cubic Mo (110)/cubic AlP (110) interface; ML-r2SCAN+rVV10 with HSE06 band edges (remark: this method failed a lab check); φ$_{Bn}$ 0.46 eV
a-Y$_{0.8}$N$_{0.2}$O$_{1.7}$/GaN interface; ML-r2SCAN with hybrid band edges (remark: a learned potential made the glass; this method failed a lab check); conduction band offset (CBO, Y$_{0.8}$N$_{0.2}$O$_{1.7}$ minus GaN) 1.43 eV
Sr$_{8}$H$_{12}$I$_{3}$Br (No. 164); ML-r2SCAN meta-GGA; effective hole mass 0.70 m_0
amorphous As$_{14}$Ga$_{10}$Ge$_{4}$S$_{12}$Te$_{60}$; ML-HSE06 hybrid DFT (remark: a learned potential made the glass); estimated band gap (tail states excluded) 1.38 eV
amorphous SiO2/HfO2 with an oxide layer of 50% Ba and 50% Sn; ML-r2SCAN meta-GGA (remark: a learned potential made the glass; this method failed a lab check; the HfO2 is largely crystalline); ΔVt -0.796 V
Al$_{0.8125}$In$_{0.1875}$As/AlP heterostructure (substrate: In$_{0.0625}$Al$_{0.9375}$P(001)); ML-HSE06 + SOC (remark: this method failed a lab check); conduction band discontinuity ΔE$_{c}$ (positive if higher in AlP) -0.18 eV
Rb2PtF8 (C2/m); ML-r2SCAN meta-GGA; optical dielectric constant 2.42
Th$_{3}$In$_{3}$CsS$_{3}$ (No. 162); ML-r2SCAN+rVV10; estimated E$_{gap}$ 0.00 eV
Pd3P on GaN(000-1); ML-r2SCAN with HSE06 band edges (remark: this method failed a lab check); φ$_{Bn}$ 1.61 eV
Y$_{3}$Hf$_{6}$CsN$_{12}$ (No. 13); ML-GGA-PBEsol; ΔH$_{f}$ -1.54 eV atom⁻¹
ZrGa2 on InP(001); ML-r2SCAN meta-GGA; areal energy density of the interface 0.37 J/m^2
amorphous Hf$_{0.57}$Si$_{0.34}$Al$_{0.09}$O$_{x}$N$_{y}$ (N/(N+O) = 0.81); ML-r2SCAN+rVV10 (remark: a learned potential made the glass); formation energy -1.81 eV atom⁻¹
Sn$_{5}$Zn$_{4}$Ba$_{6}$Sb$_{10}$ (No. 36); ML-r2SCAN+rVV10; estimated E$_{gap}$ 0.14 eV
P63/mcm Zr5Al3C(0001) on Pn-3m SiC2N4(111); ML-r2SCAN+rVV10 with HSE06 band edges (remark: this method failed a lab check); φ$_{Bn}$ 2.32 eV
tetragonal HfSiS (001)/hexagonal MoS$_{2}$ (0001) interface; ML-r2SCAN+rVV10 with HSE06 band edges (remark: this method failed a lab check); φ$_{Bn}$ 0.64 eV
CoRb$_{4}$O$_{4}$ (No. 2); ML-r2SCAN+U; effective hole mass 21.5 m_0
chromium in copper at 850 K; ML-r2SCAN meta-GGA; segregation free energy at grain boundaries (ΔF$_{seg}$) -0.30 eV
monolayer WSSe (Se side down) on CoSi2(110); ML-r2SCAN+rVV10; unrelaxed interfacial cleavage energy 0.45 J/m^2
Rh$_{3}$Se$_{8}$ in contact with Si (111), with Ba segregation; ML-r2SCAN with HSE06 band edges (remark: this method failed a lab check); φ$_{Bn}$ 0.37 eV
NiZn$_{4}$Cu$_{4}$O$_{9}$ (No. 8); ML-HSE06 hybrid DFT; estimated E$_{gap}$ 2.31 eV
amorphous Ta$_{0.53}$Si$_{0.27}$La$_{0.13}$Hf$_{0.07}$O$_{2.2}$; ML-r2SCAN+rVV10 (remark: a learned potential made the glass); dens. 6.21 g/cm³
NaAcW2O8 (I-4); ML-r2SCAN meta-GGA; ΔH$_{f}$ -2.77 eV atom⁻¹
LaTl$_{3}$O$_{6}$ (No. 11); ML-r2SCAN meta-GGA; shear elastic modulus 36.5 GPa
AlCdCuS$_{3}$ (No. 21); ML-r2SCAN+rVV10; estimated E$_{gap}$ 1.40 eV